- amorphous Si48Mg43Ti9 oxide: ML-DFT-HSE06 (remark: a learned potential made the glass) predicted energy gap including band tails 4.57 eV
- a-AsSe<sub>9</sub>: ML-DFT-HSE06 (remark: a learned potential made the glass) predicted band gap excluding tail states 2.18 eV
- amorphous silicon-arsenic-tellurium (5 at.% Si, 48 at.% As and 47 at.% Te): ML-r2SCAN+D3 (remark: a learned potential made the glass) predicted band gap excluding tail states 1.08 eV
- amorphous Sb78Ta11Y11 oxide: ML-DFT-r2SCAN (remark: a learned potential made the glass) predicted energy gap including band tails 2.68 eV
- amorphous arsenic-sulfur (33 at.% As and 67 at.% S): ML-r2SCAN+D3 (remark: a learned potential made the glass) predicted band gap excluding tail states 2.14 eV
- a-Si<sub>27.9</sub>Mg<sub>4.6</sub>Sc<sub>3.8</sub>Al<sub>1.9</sub>O<sub>47.6</sub>N<sub>14.2</sub>: ML-DFT-HSE06 (remark: a learned potential made the glass) predicted energy gap including band tails 4.50 eV
- amorphous Al60Si22Sc18 oxide: ML-DFT-r2SCAN (remark: a learned potential made the glass) predicted energy gap including band tails 4.30 eV
- amorphous Ta48Si44La8 oxide: ML-DFT-HSE06 (remark: a learned potential made the glass) predicted energy gap including band tails 5.05 eV
- amorphous germanium-tellurium-selenium (16 at.% Ge, 49 at.% Te and 35 at.% Se): ML-r2SCAN+D3 (remark: a learned potential made the glass) predicted band gap excluding tail states 1.15 eV
- a-Sr<sub>21.1</sub>Y<sub>15.9</sub>Si<sub>6</sub>O<sub>57</sub>: ML-DFT-r2SCAN (remark: a learned potential made the glass) predicted energy gap including band tails 3.64 eV
- a-Si<sub>34.1</sub>Mg<sub>1.8</sub>O<sub>52.6</sub>N<sub>11.5</sub>: ML-DFT-HSE06 (remark: a learned potential made the glass) predicted energy gap including band tails 4.94 eV
- amorphous gold-arsenic-tellurium (15 at.% Au, 43 at.% As and 42 at.% Te): ML-r2SCAN+D3 (remark: a learned potential made the glass) predicted band gap excluding tail states 1.11 eV